crystal, symmetry, case, theory, remark, result
potassium sulfide (111) on top of indium nitride (0001) (P63/mmc), -, -, ML-r2SCAN+rVV10 with HSE06 band edges, -, conduction offset (film less substrate) 2.79 eV
Y2Mg3P4, #10, "point defect Mg_P, in the growth that favours it most", ML-r2SCAN+rVV10 with HSE06 band edges, further charges may be stable, formation energy with Fermi level at valence band top (charge 0) 2.19 eV
CoSnNbO6, #163, -, ML-r2SCAN shifted to the HSE06 gap, -, refractive index at 589 nm (along c) 2.34
C6H14GeFN2O4, #11, -, ML-r2SCAN+rVV10, -, cohesive energy 4.35 eV/atom